Estimates for ideal, clean interfaces

ML-estimated r²SCAN+rVV10 gives P6/mmm LaCu2(0001) on I-4 Ni3P(101) a work of separation of 3.14 J/m².
ML-estimated r²SCAN+rVV10 gives hexagonal Ti(10-11)/rhombohedral B<sub>6</sub>P(10-11) (remark: this method failed a lab check: work of separation) a work of separation of 5.05 J/m².
ML-estimated r²SCAN+rVV10 gives Pm-3m MgPd(100) on Pm-3m RbAu(100) (remark: this method failed a lab check: work of separation) a work of separation of 1.47 J/m².
ML-estimated r²SCAN+rVV10 gives cubic SrHg(100)/β-Ba<sub>2</sub>TiO<sub>4</sub>(001) (remark: this method failed a lab check: work of separation) a work of separation of 0.78 J/m².
ML-estimated r²SCAN+rVV10 gives the interface between Sr(001) and HfC(001) (remark: this method has passed no lab check, and failed one on pairs that react) a work of separation of 1.24 J/m².
ML-estimated r²SCAN+rVV10 predicts that tetragonal WSi<sub>2</sub>(110)/cubic GaAs(111)B (remark: this method failed a lab check: work of separation) has a work of separation of 1.74 J/m².
ML-estimated r²SCAN+rVV10 gives cubic YIr<sub>2</sub>(111)/fcc Cu(111) a work of separation of 3.11 J/m².
ML-estimated r²SCAN+rVV10 gives tetragonal Zr<sub>3</sub>Te(100)/fluorite-type HgF<sub>2</sub>(100) (remark: this method failed a lab check: work of separation) a work of separation of 4.93 J/m².
ML-estimated r²SCAN+rVV10 gives cubic V<sub>3</sub>Sn(100)/cubic AlP(100) (remark: this method failed a lab check: work of separation) a work of separation of 3.09 J/m².
ML-estimated r²SCAN+rVV10 predicts that hexagonal PdTe(0001)/tetragonal Zr<sub>2</sub>Si(211) has a work of separation of 2.98 J/m².
ML-estimated r²SCAN+rVV10 predicts that Pnma Ca2Sn(100) on Fm-3m SrSe(100) has a work of separation of 0.73 J/m².
ML-estimated r²SCAN+rVV10 predicts that orthorhombic CaTi<sub>2</sub>O<sub>4</sub>(001)/tetragonal YPO<sub>4</sub>(110) (remark: this method failed a lab check: work of separation) has a work of separation of 1.01 J/m².
ML-estimated r²SCAN+rVV10 predicts that marcasite-type NiSb<sub>2</sub>(101)/cubic TiN(100) has a work of separation of 0.96 J/m².
ML-estimated r²SCAN+rVV10 gives hexagonal WB<sub>2</sub>(0001)/orthorhombic InS(101) (remark: this method failed a lab check: work of separation) a work of separation of 3.04 J/m².
ML-estimated r²SCAN+rVV10 gives fcc Co(100)/rhombohedral BaTiF<sub>6</sub>(11-20) (remark: this method failed a lab check: work of separation) a work of separation of 0.35 J/m².
ML-estimated r²SCAN+rVV10 predicts that cubic MgPd(111)/hexagonal PtSn(10-11) has a work of separation of 2.74 J/m².
ML-estimated r²SCAN+rVV10 gives layered antiperovskite Na<sub>4</sub>OI<sub>2</sub>(001)/trigonal Er<sub>2</sub>O<sub>2</sub>Se(0001) a work of separation of 0.26 J/m².
ML-estimated r²SCAN+rVV10 gives δ-Ni<sub>2</sub>Si(101)/hexagonal Co(0001) a work of separation of 4.27 J/m².
ML-estimated r²SCAN+rVV10 predicts that Fd-3m LaRu2(100) on I-42d ZnGeAs2(100) (remark: this method failed a lab check: work of separation) has a work of separation of 3.22 J/m².
ML-estimated r²SCAN+rVV10 predicts that oP<sub>10</sub>-CrB<sub>4</sub>(100)/trigonal AgScSe<sub>2</sub>(10-10) (remark: this method failed a lab check: work of separation) has a work of separation of 2.35 J/m².
ML-estimated r²SCAN+rVV10 predicts that Pna21 BeSiN2(010) on P-3m1 AgScSe2(10-12) has a work of separation of 0.86 J/m².
ML-estimated r²SCAN+rVV10 predicts that hexagonal TaS<sub>2</sub>(0001)/bcc Cr(100) has a work of separation of 2.23 J/m².
ML-estimated r²SCAN+rVV10 gives the orthorhombic V3B4(112)/orthorhombic Ag2BaSnSe4(010) interface (remark: this method failed a lab check: work of separation) a work of separation of 1.63 J/m².
ML-estimated r²SCAN+rVV10 predicts that Cmcm ScSi(111) on Fm-3m La(100) has a work of separation of 1.92 J/m².
ML-estimated r²SCAN+rVV10 gives tetragonal CuMnAs(001)/fcc Au(100) a work of separation of 3.1 J/m².
ML-estimated r²SCAN+rVV10 gives mullite-type Bi<sub>2</sub>Al<sub>4</sub>O<sub>9</sub>(010)/orthorhombic La<sub>2</sub>TiO<sub>5</sub>(100) a work of separation of 0.73 J/m².
ML-estimated r²SCAN+rVV10 gives Fm-3m Ag(111) on Fm-3m CsF(100) (remark: this method failed a lab check: work of separation) a work of separation of 0.3 J/m².
ML-estimated r²SCAN+rVV10 gives orthorhombic V<sub>3</sub>B<sub>4</sub>(001)/trigonal BaZnO<sub>2</sub>(01-12) (remark: this method failed a lab check: work of separation) a work of separation of 2.3 J/m².
ML-estimated r²SCAN+rVV10 predicts that the interface between Fe(110) and IrO<sub>2</sub>(101) (remark: this method has passed no lab check, and failed one on pairs that react) has a work of separation of 4.08 J/m².
ML-estimated r²SCAN+rVV10 predicts that fcc Cu(100)/monoclinic Sc<sub>2</sub>Si<sub>2</sub>O<sub>7</sub>(110) (remark: this method failed a lab check: work of separation) has a work of separation of 0.78 J/m².
ML-estimated r²SCAN+rVV10 predicts that orthorhombic TiGe<sub>2</sub>(111)/trigonal CaZn<sub>2</sub>As<sub>2</sub>(10-11) (remark: this method failed a lab check: work of separation) has a work of separation of 0.7 J/m².
ML-estimated r²SCAN+rVV10 gives hexagonal PdTe(0001)/D03 Fe<sub>3</sub>Si(110) a work of separation of 2.48 J/m².